Output of a DFT surrogate for materials that may not exist (not calculations).

crystal	space group	functional	m*_DOS (electrons) [m₀]
NpK₃Cs₂O₆	#12	ML-DFT-r2SCAN	35
Pu2Tl2HI6Cl5	P1	ML-r²SCAN+rVV10	15
Sr6GdGa3Ni3O15	P-1	ML-r²SCAN+U	2.0
C₆H₆NO₈PrSe	#2	ML-r²SCAN+rVV10	9
UBaKS₄	#107	ML-r²SCAN+rVV10	8
Sr₈O₉	#123	ML-DFT-r2SCAN	1.2
Rb2InSn2Te6Au	P21/c	ML-DFT-r2SCAN	0.8
NaMg2AgF6	P-31m	ML-r²SCAN+rVV10	0.6